Rough figures, taken from calculations and perturbed at random

| formula | symmetry | system | functional | thermodynamic charge transition level (0/-1) from the valence band [eV] |
|---|---|---|---|---|
| monoclinic ZrO2 | P21/c | Hf on Zr's site next to Si on Zr's site | approximate HSE06 | 4.43 |